These calculated values have been blurred a little, so none is exact

| Crystal | Space group | System | Theory | Remark | Result |
|---|---|---|---|---|---|
| wurtzite GaN | - | As on N's site next to P on N's site | approximate HSE06 | - | binding energy with pair and constituents neutral -0.52 eV |
| monoclinic ZrO2 | - | La_Zr-Si_Zr pair | approximate HSE06 | the host may rearrange around La_Zr–Si_Zr(+2); the host may rearrange around La_Zr(+2) | binding energy when E_F lies at the host's own trapped hole's level 0.58 eV |
| monoclinic HfO2 | - | complex of niobium replacing a hafnium atom and silicon replacing a hafnium atom | approximate HSE06 | - | neutral binding energy 0.14 eV |
| α-Al2O3 | - | N_O-Zn_Al pair | approximate HSE06 | N_O–Zn_Al(+4) may not be converged | complex binding energy for total charge +4 1.14 eV |
| diamond cubic Si | Fd-3m | single Si interstitial as a nearest neighbour of Bi on the Si sublattice | approximate HSE06 | - | complex binding energy for total charge -1 0.8 eV |
| β-Ga2O3 | - | substitutional carbon on the oxygen sublattice next to magnesium replacing a gallium atom | approximate HSE06 | C_O–Mg_Ga(+5) has rearranged away from the named sites; C_O–Mg_Ga(+5) may not be converged; the host may rearrange around C_O–Mg_Ga(+5) | binding energy when E_F lies at mid-gap 1.1 eV |
| rhombohedral LaAlO3 | - | vacancy on the O sublattice in the first coordination shell of one H atom in an interstitial position | approximate HSE06 | the atom fills the vacancy | defect-pair binding energy for v_O(0) + H_i(+1) → v_O–H_i(+1) 3.69 eV |
| wurtzite AlN | P63mc | Mg on the Al site beside a Li_Al substitution | approximate HSE06 | - | charge-conserving binding energy for Li_Al(0) + Mg_Al(-1) → Li_Al–Mg_Al(-1) 0.54 eV |
| rock-salt MgO | - | Na substituting for Mg next to a V_Mg vacancy | approximate HSE06 | - | fixed-charge binding energy (q = -1) 0.01 eV |
| bixbyite In2O3 | - | Ti_In-V_In complex | approximate HSE06 | the host may rearrange around Ti_In–v_In(+1) | binding energy at E_F = mid-gap 0.56 eV |
| cubic GaAs | - | 1NN complex of the As vacancy with a vacant Ga site | approximate HSE06 | v_As can rearrange into a lower defect; v_Ga can rearrange into a lower defect | energy gain upon v_As(+1) + v_Ga(0) → v_As–v_Ga(+1) 2.55 eV |
| zinc-blende SiGe | - | Sb on Si's site next to interstitial F, an ordered alloy | approximate HSE06 | F_i can rearrange into a lower defect | binding energy (positive if they attract) (Fermi level at the conduction band's bottom) -0.01 eV |
| α-quartz SiO2 | - | substitutional Ga on the Si site and the N_O substitutional defect side by side | approximate HSE06 | the host may rearrange around Ga_Si–N_O(+3); Ga_Si–N_O(+3) may not be converged | complex binding energy for total charge +3 4.02 eV |
| zinc-blende ZnSe | F-43m | In_Zn-N_Se pair | approximate HSE06 | - | binding energy of the complex formed via In_Zn(+1) + N_Se(-1) → In_Zn–N_Se(0) 1.24 eV |
| C | Fd-3m | V_C vacancy beside Be at a C site | approximate HSE06 | - | binding energy (positive if they attract) (between neutral defects) 5.35 eV |
| hafnon, HfSiO4 | - | single H interstitial immediately neighbouring an empty Si lattice site | approximate HSE06 | v_Si(-4) may not be converged; v_Si can rearrange into a lower defect | binding energy (attraction positive) for v_Si(-4) + H_i(+1) → v_Si–H_i(-3) 3.76 eV |
| wurtzite ZnO | - | vacancy on the Zn sublattice adjacent to Al substituting for Zn | approximate HSE06 | - | neutral binding energy 2.78 eV |
| 4H-SiC | P63mc | P atom occupying a Si site beside As in place of one Si atom | approximate HSE06 | - | charge-conserving binding energy for As_Si(+1) + P_Si(+1) + 2 e⁻ → As_Si–P_Si(0) 0.21 eV |
| hexagonal La2O3 | - | 1NN complex of N substituting for O with Al on the La sublattice | approximate HSE06 | the host may rearrange around Al_La–N_O(+7); Al_La–N_O(+7) may not be converged; the host may rearrange around N_O(+7); N_O(+7) may not be converged | association energy for Al_La(0) + N_O(+7) → Al_La–N_O(+7) 1.74 eV |
| zinc-blende GaP | - | cadmium substituting for gallium next to a missing gallium atom | approximate HSE06 | Cd_Ga–v_Ga(0) can rearrange into a lower defect; the host may rearrange around Cd_Ga–v_Ga(0); Cd_Ga–v_Ga can rearrange into a lower defect; v_Ga can rearrange into a lower defect | binding energy with pair and constituents neutral 2.01 eV |
| diamond-cubic Ge | Fd-3m | As_Ge-Ga_Ge pair | approximate HSE06 | - | reaction energy gain for As_Ge(+1) + Ga_Ge(-1) → As_Ge–Ga_Ge(0) 0.5 eV |
| bulk hexagonal BN | - | Mg atom occupying a B site beside Mg on the B site | approximate HSE06 | Mg_B–Mg_B(+2) can rearrange into a lower defect; the host may rearrange around Mg_B–Mg_B(+2); Mg_B–Mg_B can rearrange into a lower defect | binding energy (positive if they attract) (Fermi level at the valence band's top) 1.94 eV |
| zinc-blende CdTe | - | vacancy on the cadmium site paired with a missing tellurium atom | approximate HSE06 | - | binding energy of the 0 complex 1.7 eV |